Machine-learning estimates, not calculations

cubic SrPd₂(100) grown on cubic TmMg(110); surrogate r2SCAN+rVV10; work of separation: 2.75 J/m²
Immm Nb3B4(001) on R3m MoS2(0001); surrogate r2SCAN+rVV10 (remark: this method failed a lab check: work of separation); work of separation: 1.63 J/m²
tetragonal Mo₅Si₃(100) grown on rhombohedral AlF₃(011̄2); surrogate r2SCAN+rVV10 (remark: this method failed a lab check: work of separation); work of separation: 0.59 J/m²
hexagonal Ta₂GaC(0001) grown on C40 TaGe₂(101̄1); surrogate r2SCAN+rVV10; work of separation: 4.27 J/m²
rhombohedral Ti₈C₅(0001) grown on bcc Na(111); surrogate r2SCAN+rVV10; work of separation: 1.37 J/m²
hexagonal VB₂(101̄2) grown on hexagonal InN(112̄0); surrogate r2SCAN+rVV10 (remark: this method failed a lab check: work of separation); work of separation: 3.37 J/m²
Fd-3m ScNi2(111) on R-3m RbYS2(0001); surrogate r2SCAN+rVV10 (remark: this method failed a lab check: work of separation); work of separation: 0.34 J/m²
tetragonal Hf₃Te₂(001) grown on tetragonal TiH₂(101); surrogate r2SCAN+rVV10; work of separation: 0.5 J/m²
monoclinic NbAs₂(201̄) grown on monoclinic MgMoO₄(010); surrogate r2SCAN+rVV10 (remark: this method failed a lab check: work of separation); work of separation: 0.45 J/m²
Cmcm Zr3AlN(010) on F-43m GaP(110); surrogate r2SCAN+rVV10 (remark: this method failed a lab check: work of separation); work of separation: 3.14 J/m²
orthorhombic YGe₃(010) grown on M-LiTa₃O₈(110); surrogate r2SCAN+rVV10 (remark: this method failed a lab check: work of separation); work of separation: 1.61 J/m²
rhombohedral Ni₃S₂(011̄2) grown on hexagonal Sc₅Si₃(101̄0); surrogate r2SCAN+rVV10; work of separation: 3.69 J/m²
R-3c Zr3O(0001) on P63/mmc AgCoO2(0001); surrogate r2SCAN+rVV10 (remark: this method failed a lab check: work of separation); work of separation: 2.94 J/m²
Fddd TiSi2(111) on Fm-3m HoS(100); surrogate r2SCAN+rVV10; work of separation: 1.37 J/m²
hexagonal HfB₂(101̄1) grown on cubic ZnS(110); surrogate r2SCAN+rVV10 (remark: this method failed a lab check: work of separation); work of separation: 1.42 J/m²
orthorhombic CaBr₂(010) grown on TiO₂(110) (P4₂/mnm); surrogate r2SCAN+rVV10; work of separation: 0.83 J/m²
rutile IrO₂(100) grown on rhombohedral SnSb₂Te₄(0001); surrogate r2SCAN+rVV10 (remark: this method failed a lab check: work of separation); work of separation: 0.93 J/m²
tetragonal Fe₂B(001) grown on trigonal SrZn₂As₂(0001); surrogate r2SCAN+rVV10 (remark: this method failed a lab check: work of separation); work of separation: 2.2 J/m²
P42/mnm RuO2(100) on R-3m BaSiF6(11-20); surrogate r2SCAN+rVV10 (remark: this method failed a lab check: work of separation); work of separation: 0.3 J/m²
hexagonal NbN(101̄1) grown on cubic AlAs(110); surrogate r2SCAN+rVV10 (remark: this method failed a lab check: work of separation); work of separation: 2.32 J/m²
Pm-3n Nb3Pt(110) on Pnma Ca2SiO4(010); surrogate r2SCAN+rVV10 (remark: this method failed a lab check: work of separation); work of separation: 1.63 J/m²
Fm-3m Cs2TeBr6(100) on P212121 GeF2(100); surrogate r2SCAN+rVV10; work of separation: 0.25 J/m²
K(110) on a ζ-Fe2N-type W₂C(101) substrate; surrogate r2SCAN+rVV10 (remark: this method has passed no lab check, and failed one on pairs that react); work of separation: 1.04 J/m²
orthorhombic TiGe₂(001) grown on bcc Na(100); surrogate r2SCAN+rVV10; work of separation: 0.92 J/m²
monoclinic Ta₆S(100) grown on orthorhombic Ru₂Si(010); surrogate r2SCAN+rVV10; work of separation: 4.23 J/m²
hexagonal Nb₄AlC₃(0001) grown on cubic BaO(100); surrogate r2SCAN+rVV10 (remark: this method failed a lab check: work of separation); work of separation: 1.07 J/m²
P-6m2 LiPd(10-10) on Fm-3m TaN(100); surrogate r2SCAN+rVV10; work of separation: 2.23 J/m²
hexagonal AlN(0001)A grown on cubic Rb₂TeCl₆(111); surrogate r2SCAN+rVV10; work of separation: 0.46 J/m²
cubic CoGa(110) grown on pyrite-type PdAs₂(110); surrogate r2SCAN+rVV10; work of separation: 1.97 J/m²
Ag(001) on ZrN(110) (rock salt structure); surrogate r2SCAN+rVV10 (remark: this method has passed no lab check, and failed one on pairs that react); work of separation: 2.11 J/m²
K(110) on a TiAl-terminated antiperovskite-type Ti₃AlN(111) substrate; surrogate r2SCAN+rVV10 (remark: this method has passed no lab check, and failed one on pairs that react); work of separation: 1.02 J/m²
tetragonal ZrH₂(101) grown on orthorhombic CaCl₂(110); surrogate r2SCAN+rVV10 (remark: this method failed a lab check: work of separation); work of separation: 0.36 J/m²